compound; symmetry; case; theory; remark; result
Se20H24N2Te14Rb2; P-1; (1 -1 0) face, from the bulk band edges; ML-HSE; -; valence band maximum below the vacuum level 5.15 eV
LaGaO3(010) (orthorhombic perovskite structure) covered by NiAl(110); -; -; ML-r2SCAN+rVV10; this method failed a lab check; work of separation W_sep 2.23 J/m2
amorphous Si50Y31B19 oxide; -; -; ML-r²SCAN; a learned potential made the glass; ε_s 7.9
cubic KCl(100)/monoclinic LiTa3O8(110) interface; -; -; ML-r2SCAN+rVV10 with HSE06 band edges; -; valence-band edge of KCl above that of LiTa3O8 0.84 eV
Pm-3n Nb3Pt(100) on Fm-3m CaS(100); -; -; ML-r2SCAN+rVV10 with HSE06 band edges; this method failed a lab check; Φ_Bn 0.60 eV
C in Rh at 900 K; -; -; ML-r²SCAN; -; ΔG_seg (bulk → GB) -0.72 eV
Ti2WPd; R3m; -; ML-r²SCAN; -; incompressibility 184 GPa
Zr10In3GaSi4 (zirconium indium gallium silicide); Cmce; -; ML-r²SCAN; -; incompressibility 116 GPa